According to ML-DFT-HSE06, triclinic LiTiGaRh$_2$O$_8$ [P$\bar{1}$, triclinic] has a predicted electronic band gap of 0.81 eV.
At the ML-r2SCAN+rVV10 level, monoclinic Al$_2$Te$_2$Se [Pm, monoclinic] (temperature: 300) shows an isotopically pure average lattice thermal conductivity at 300 K (r2SCAN, BTE) of 4.1 W/(m K).